Predictions of a model fitted to DFT for materials that may not exist:

We ran ML-r2SCAN+rVV10 on ordered GeTe₀.₈₇₅Se₀.₁₂₅ in R3m (remark: without LO-TO splitting) and found that its top optical phonon is 183 cm⁻¹.

We ran ML-r2SCAN+rVV10 on ZnAl2TeS3 in P1 (remark: without LO-TO splitting) and found that its top optical phonon is 440 cm⁻¹.

When Si6BN4O7 in P-1 is calculated with ML-r2SCAN+U (remark: without LO-TO splitting), the top optical phonon is 1356 cm⁻¹.

We ran ML-PBEsol+U on Mn4SnGe3Rh4O24 in P3 (remark: without LO-TO splitting) and found that its top optical phonon is 748 cm⁻¹.

When Ba₃Cu₃Sc₄O₁₂ in I4/mcm is calculated with ML-r2SCAN (remark: without LO-TO splitting), the top optical phonon is 716 cm⁻¹.

When K₂HfI₆ in C2/m is calculated with ML-r2SCAN+rVV10 (remark: without LO-TO splitting), the top optical phonon is 171 cm⁻¹.

We ran ML-r2SCAN+rVV10 on CsNpSe₂ in P6₃/mmc (remark: without LO-TO splitting) and found that its top optical phonon is 171 cm⁻¹.

When CaMnPtO₅ in C2/c is calculated with ML-r2SCAN (remark: without LO-TO splitting), the top optical phonon is 741 cm⁻¹.

When Lu₃Os₂S₁₀ in C2/m is calculated with ML-r2SCAN (remark: without LO-TO splitting), the top optical phonon is 421 cm⁻¹.

When KGeOBr in Pca2₁ is calculated with ML-r2SCAN (remark: without LO-TO splitting), the top optical phonon is 669 cm⁻¹.

We ran ML-r2SCAN on KNaZnAs₂O₇ in P2₁/c (remark: without LO-TO splitting) and found that its top optical phonon is 925 cm⁻¹.

We ran ML-r2SCANh on iron orthosilicate (Fe₂SiO₄) in Fddd (remark: without LO-TO splitting) and found that its top optical phonon is 972 cm⁻¹.